Output of a DFT surrogate:

Na5Zn2N3 (space group R-3m)
functional: ML-DFT (r2SCAN)
compression modulus: 46 GPa

CaFe2O4-type NaTi2O4, neutral oxygen vacancy, O-rich limit
functional: ML-DFT (r2SCAN)
defect formation energy: 6.0 eV

orthorhombic Zn2CdNi5Bi2O16 (space group Amm2, no. 38)
functional: ML-hybrid DFT (HSE06)
estimated band-gap energy: 0.9 eV

Fe0.53Ni0.3P0.17 glass
functional: ML-DFT (r2SCAN)
remark: a learned potential made the glass
material density: 7.6 g/cm3

Sn0.32Ge0.15As0.46Te0.07 glass
functional: ML-r²SCAN+rVV10
remark: a learned potential made the glass
ΔEf: 0.0 eV/atom

interface between Cu3Au (111) and orthorhombic perovskite-type CaTiO3 (001)
functional: ML-r²SCAN+rVV10
remark: this method failed a lab check
work of interfacial separation per unit area: 0.9 J m⁻²

hexagonal ZrMg2(10-11) surface (space group P63/mmc, no. 194)
functional: ML-DFT (r2SCAN)
vacuum work function: 3.8 eV

monoclinic Sr3SnRhO6 (space group C2/c, no. 15)
functional: ML-DFT (r2SCAN)
compression modulus: 114 GPa

Ta0.6Bi0.31Ti0.09O2.15 glass
functional: ML-r²SCAN+rVV10
remark: a learned potential made the glass
ΔEf: -2.7 eV/atom

orthorhombic Sc4Ta4Sn2PoOsAu2 (space group Pmm2, no. 25)
functional: ML-DFT (r2SCAN)
Drude plasma frequency: 1.9 eV

interface of LaInO3 with AgTaO3, coherently strained to (001)-oriented NdScO3
functional: an ML model of a dielectric-dependent hybrid + SOC
remark: this method failed a lab check
conduction band offset (AgTaO3 relative to LaInO3): -1.3 eV

Sb0.5P0.13Se0.37 glass
functional: ML-r²SCAN+rVV10
remark: a learned potential made the glass
material density: 5.3 g/cm3

orthorhombic Ca4Pd3Fe (space group Ima2, no. 46)
functional: ML-DFT (r2SCAN)
compression modulus: 51 GPa

Fmmm Cs2P3(100) on Pn-3m Ag2O(110)
functional: ML-r²SCAN+rVV10 with HSE06 band edges
valence band offset (Cs2P3 relative to Ag2O): 0.7 eV

MoIr/GaN (0001) interface
functional: ML-r²SCAN with HSE06 band edges
remark: this method failed a lab check
n-type barrier height: 1.6 eV

PbNi2SnS4 (space group I-42m)
functional: ML-hybrid DFT (HSE06)
estimated band-gap energy: 0.9 eV